Surrogate-model predictions (not calculations)

According to ML-r2SCAN, Ba3Ta6Zn7PoPd5 (space group I4/mmm) has an interband ε2 at 3 eV of 12.3.

According to ML-r2SCAN, MoAu₄O₄ (space group #29) has an E_coh (SOC) of 4.30 eV atom⁻¹.

At the ML-r2SCAN level, InCrAl₉Zr (space group #164) shows a Poisson ratio (ν) of 0.254.

At the ML-r2SCAN+rVV10 level, HgSr₂TeS₂ (space group #62) (at 300 K) shows a phonon thermal diffusivity Dph of 0.67 mm²/s.